Surrogate-model predictions

| Crystal | Functional | Remark | W_sep [J/m^2] |
|---|---|---|---|
| Ni(001)/ZrSiO4(101) stack | ML-predicted r²SCAN+rVV10 | this method failed a lab check: a work of adhesion's change between two substrates | 1.53 |
| Pmn2_1 Cu2ZnSiS4(010) on Pmn2_1 Cu2HgSiS4(010) | ML-predicted r²SCAN+rVV10 | - | 0.71 |
| CuPd(110)/ZrSi2(001) stack | ML-predicted r²SCAN+rVV10 | this method has passed no lab check, and failed one on pairs that react | 3.51 |
| Pm-3m ScPt3(100) on P2_1/m Y2S3(10-1) | ML-predicted r²SCAN+rVV10 | this method failed a lab check: work of separation | 1.75 |
| Fm-3m Cu(110) on Pnnm Pd2B(101) | ML-predicted r²SCAN+rVV10 | - | 3.11 |
| P4/nmm SnO(001) on Fd-3m Si(110) | ML-predicted r²SCAN+rVV10 | - | 0.92 |
| R-3 Mo3Te4(01-12) on P-6m2 WN(0001) | ML-predicted r²SCAN+rVV10 | - | 1.75 |
| R-3m PdCoO2(01-15) on P6_3/m Nb3Se4(10-10) | ML-predicted r²SCAN+rVV10 | - | 2.07 |
| P4/mbm Ta3B2(111) on P42/mnm CrO2(101) | ML-predicted r²SCAN+rVV10 | - | 4.36 |
| Pm-3m ZrRh3(110) on R-3m Ti5Al2C3(0001) | ML-predicted r²SCAN+rVV10 | - | 5.27 |
| P6_3/mmc Zr(0001) on Imm2 Cu2GeTe3(101) | ML-predicted r²SCAN+rVV10 | - | 2.57 |
| Fm-3m Co2FeAl(110) on P4/nmm NdOCl(001) | ML-predicted r²SCAN+rVV10 | this method failed a lab check: work of separation | 0.42 |
| Pm-3m ScPt3(110) on Fm-3m K2Te(110) | ML-predicted r²SCAN+rVV10 | this method failed a lab check: work of separation | 1.48 |
| I4/m Ta4N5(100) on P4/nmm ZrS(001) | ML-predicted r²SCAN+rVV10 | - | 1.29 |
| Fm-3m Rh(111) on P2_1/m TaSe3(10-1) | ML-predicted r²SCAN+rVV10 | - | 1.15 |
| P6_3/mmc Mg(10-11) on Imma BaAg2(011) | ML-predicted r²SCAN+rVV10 | - | 1.23 |
| P6_3/mmc TaS2(0001) on P-3m1 ThCu2P2(0001) | ML-predicted r²SCAN+rVV10 | this method failed a lab check: work of separation | 0.79 |
| Cmcm YSi(010) on P-31m Ta2N(10-10) | ML-predicted r²SCAN+rVV10 | - | 2.47 |
| CoAl(110)/C-terminated Ti3AlC(001) stack | ML-predicted r²SCAN+rVV10 | this method has passed no lab check, and failed one on pairs that react | 3.43 |
| P-3m1 SrMg2N2(0001) on R-3 BiI3(0001) | ML-predicted r²SCAN+rVV10 | - | 0.34 |
| Im-3m Ta(110) on P6/mmm LaZn5(11-21) | ML-predicted r²SCAN+rVV10 | - | 3.12 |
| Fm-3m Tl2PtCl6(111) on R3m InSe(0001) | ML-predicted r²SCAN+rVV10 | - | 0.26 |
| Re(0001)/ScB2(10−11) stack | ML-predicted r²SCAN+rVV10 | this method has passed no lab check, and failed one on pairs that react | 3.89 |
| P63/mmc SrIn2P2(0001) on I41/a SrWO4(101) | ML-predicted r²SCAN+rVV10 | - | 0.63 |